ML estimates for materials that may not exist (not calculations)

Crystal  Space group  Case  Functional  Remark  Result
a-Ta0.73Ti0.22Sc0.05O2.34  -  -  ML-r2SCAN meta-GGA  a learned potential made the glass  dielectric constant κ (static) 21
Ti4CoZn3  #123  -  ML-HSE06 hybrid DFT  -  predicted band gap 0.0 eV
MgRuGe(1 0 2) surface  #62  -  ML-r²SCAN+rVV10  -  work function 4.0 eV
BaSe/MoTe2 monolayer stack  -  -  ML-r²SCAN with hybrid band edges  a learned potential made the glass; this method failed a lab check  conduction band offset (barrier for electrons) 1.8 eV
PbBiAlO5(1 1 -1) surface  #12  from the bulk band edges  ML-HSE06 hybrid DFT  -  IP 6.8 eV
NiPdF6  #148  -  ML-HSE06 hybrid DFT  -  optical dielectric constant 3.3
KF(100) [Fm-3m]/AlInP2(100) [P-4m2] [zincblende (110)] interface  -  -  ML-r²SCAN+rVV10 with HSE06 band edges  -  barrier height for holes going from KF to AlInP2 -4.4 eV
NbRuAs  #216  point defect Si_As, in the growth that favours it most  ML-r²SCAN with HSE06 band edges  further charges may be stable  energy of defect formation with the Fermi level at the gap centre 0.7 eV
Li2BiSbSe4  #11  -  ML-r2SCAN meta-GGA  -  electronic contribution to the dielectric constant from r2SCAN 11
α-In2Se3 monolayer (octahedral In down) in contact with AuAl2(111)  -  -  ML-r²SCAN+rVV10 with HSE06 band edges  this method failed a lab check  electron injection barrier -0.4 eV
HfTiRh2Bi2  #6  -  ML-r2SCAN meta-GGA  -  predicted band gap 0.9 eV
Sr2MgAs2  #36  point defect Pt_As, in the growth that favours it most  ML-r²SCAN+rVV10 with HSE06 band edges  further charges may be stable  energy of defect formation with the Fermi level at the gap centre 1.5 eV
TbMn2Al2C  #123  -  ML-r2SCAN meta-GGA  -  intraband plasma frequency 2.8 eV
La2IrS  #166  -  ML-r2SCAN meta-GGA  -  E_f -1.6 eV/atom
CsRaF3  #221  vacancy-mediated F self-diffusion, ion charge: -1, path: the easiest  ML-HSE06 on a learned potential's paths  -  activation energy for migration 0.2 eV
Y7La4Cr6(1 0 0) surface  #12  -  ML-r2SCAN meta-GGA  -  work function 2.9 eV